Neural-network predictions for materials that may not exist.

Compound  Method  Valence band offset (film relative to the substrate) [eV]
trigonal GeO2 (10-10)/cubic CuI (110) heterointerface  ML-r2SCAN+rVV10 with HSE06 band edges  -3.28
P4/nmm AcOBr(001) on Cmcm SnSe(010)  ML-r2SCAN+rVV10 with HSE06 band edges  -3.24